Neural-network predictions for possibly hypothetical materials (not calculations)

We ran ML-r2SCAN on PtH$_{2}$B$_{28}$ (space group P1) and found that its formation energy is 0.0 eV/atom. When L10 MnPt(110) on a trigonal BaMg$_{2}$Bi$_{2}$(10$\bar{1}$1) substrate is calculated with ML-r2SCAN+rVV10 with HSE06 band edges (remark: this method failed a lab check), the Schottky barrier to the conduction band is 0.4 eV. When Al$_{0.6875}$Ga$_{0.3125}$As/In$_{0.1875}$Al$_{0.5625}$Ga$_{0.25}$As on a (001) InP substrate is calculated with ML-HSE06+SOC (remark: this method failed a lab check), the valence band lineup (first layer measured from the second layer) is 0.0 eV. When B$_{6}$H$_{7}$NO (space group Pc) is calculated with ML-r2SCAN+rVV10, the B$_{0}$ is 13 GPa.